Calculated results with some random noise added

Formula & System & Method & Complex binding energy ((Ge_Si–Fe_i) (q = +1) formed from Ge_Si (q = 0) + Fe_i (q = +1), energy released on pairing) [eV] \\
\hline
c-elemental silicon & germanium–iron complex (Ge_Si–Fe_i) & approximate HSE06 & -0.22 \\